Machine-learning estimates, not calculations

| crystal | space group | system | method | result |
|---|---|---|---|---|
| zinc-blende Si$_{0.5}$Ge$_{0.5}$ | - | C in an interstitial position neighboring a B-on-Ge substitution, an ordered alloy | ML-DFT-HSE06 | binding energy (positive if they attract) (between neutral defects) 1.5 eV |
| monoclinic zirconia | P2$_1$/c | Ru hopping between interstitial positions, charge state +3 | ML-predicted DFT-r2SCAN | migration barrier 3.23 eV |
| θ-alumina | - | Ti-on-Al substitution neighboring a B-on-Al substitution | ML-estimated DFT-HSE06 | binding energy (positive if they attract) (B_Al(0) + Ti_Al(-1) → B_Al–Ti_Al(-1)) 0.44 eV |
| monoclinic HfO2 | P21/c | Br on O's site next to interstitial K | ML-estimated DFT-HSE06 | binding energy (positive if they attract) (Br_O(+3) + K_i(+1) → Br_O–K_i(+4)) -0.38 eV |
| beta-silicon carbide | - | Pt-on-C substitution neighboring a B-on-Si substitution | ML-DFT-HSE06 | binding energy (positive if they attract) (Fermi level at the valence band's top) 3.21 eV |
| tetragonal SrTiO3 | I4/mcm | Br on O's site next to a vacancy of Sr | ML-estimated DFT-HSE06 | binding energy (positive if they attract) (Br_O(+1) + v_Sr(-2) → Br_O–v_Sr(-1)) 0.58 eV |
| Si2N2O | Cmc21 | Nb on Si's site next to interstitial Li | ML-DFT-HSE06 | binding energy (positive if they attract) (Nb_Si(0) + Li_i(+1) → Nb_Si–Li_i(+1)) 0.35 eV |
| β-Si3N4 | P63/m | P on Si's site next to interstitial Cr | ML-predicted DFT-HSE06 | binding energy (positive if they attract) (Fermi level at mid-gap) 0.36 eV |